Neural-network predictions for known or invented materials.

interface of In0.1875Ga0.8125Sb with InAs on a (001) GaSb substrate by ML-HSE06 with spin–orbit coupling (remark: this method failed a lab check) => ΔEv (In0.1875Ga0.8125Sb relative to InAs) 0.64 eV
monolayer SnS on NbC(100) by ML-r2SCAN+rVV10 => rigid work of separation 0.76 J m-2